formula; space group; case; method; remark; result
orthorhombic Zn₃CO; Fddd, #70; (001)-oriented surface; ML-DFT-r2SCAN; -; surface energy 0.75 J/m2
Ba2Al2S5; C2/c; -; ML-GW (G0W0@HSE06); -; estimated band gap 5.35 eV
monoclinic KNdSiTe₂S₂; C2/m, #12; Vac_Si center, in the growth that favours it most; ML-r2SCAN with HSE06 band edges; further charges may be stable; formation energy with Fermi level in mid gap 1.98 eV
La₂TiO₅(100) with a Gd₃NbO₇(100) overlayer, fit 2; -; -; ML-r2SCAN+rVV10; this method failed a lab check; work of separation 2.20 J/m²
YInO₃/Pb₀.₅Sr₀.₅TiO₃ heterojunction, pseudomorphic on K₀.₅Ag₀.₅NbO₃(001); -; -; an ML model of a dielectric-dependent hybrid + spin-orbit coupling; this method failed a lab check; electron barrier from the first layer into the second -1.46 eV
film of NiGe(001) on CsS(011), fit 4; -; -; ML-r2SCAN+rVV10 with HSE06 band edges; this method failed a lab check; electron barrier 1.83 eV
Rh(001) on SrF2(110) (fluorite structure); -; -; ML-r2SCAN+rVV10 with HSE06 band edges; -; electron barrier 4.15 eV
trigonal calcium tantalum oxide (Ca₅Ta₄O₁₅); P-3m1, #164; (0001)-oriented surface, from the bulk band edges; ML-DFT-r2SCAN; -; ionization energy 5.76 eV